Estimates, from a fitted model

For each compound: ML-estimated Debye temperature Θ_D [K]; ML-estimated volume per atom [Å³]; ML-estimated ΔH_f [eV/atom]
B1.1Rh0.95Ir0.05: 497 9.91 -0.41
Co₂Sb: 329 14.22 -0.06
Gd₃Mn: 190 27.7 -0.10
ZrOs₄Ge₁₂: 365 16.21 -0.21
Mg₂Sb₀.₉₄P₀.₀₆ [P4/nmm]: 267 24.9 -0.40
LaOs₄Sn₁₂: 258 22.3 -0.17
BaLa₂As₂ [I4/mmm]: 216 31.6 -1.37
Mg₂Sn₀.₀₈Pb₀.₉₂: 269 26.6 -0.17
Rh₀.₄₅Ru₀.₅₅: 497 13.62 -0.01
Ce21Sn7Co8C12: 243 21.3 -0.58
LiCoBr₄: 155 25.9 -1.00
BiBrO₂: 191 18.32 -0.87
Rb₀.₉₅K₀.₀₅LaSe₂: 201 33.6 -2.01
Co₀.₇₉Fe₀.₂₁Sn: 319 16.57 -0.08
SmRu₃: 223 17.00 -0.07
SrNi₂Al₉ [P6/mmm]: 439 17.80 -0.36